# Neural-network predictions for known or invented materials (not first-principles results)

[ML-r²SCAN+rVV10 shifted to the HSE06 gap] Cl6KLi2Sc (space group R-3): ideal solar cell efficiency η (thickness L = 0.5 μm, direct absorption) = 0.0 %